Machine-learning estimates, not calculations

When the complex formed by carbon-site oxygen and silicon-site scandium (O_C–Sc_Si) in 4H-carborundum (P63mc, hexagonal) is calculated with ML-estimated HSE, the E_b (neutral pair from neutral constituents, positive = bound) is 3.86 eV. When the complex formed by hafnium-site tantalum and a copper interstitial (Ta_Hf–Cu_i) in m-hafnium dioxide is calculated with ML-estimated HSE, the E_b (Ta_Hf[+] + Cu_i[+] -> (Ta_Hf-Cu_i)[2+], positive = bound) is -0.05 eV.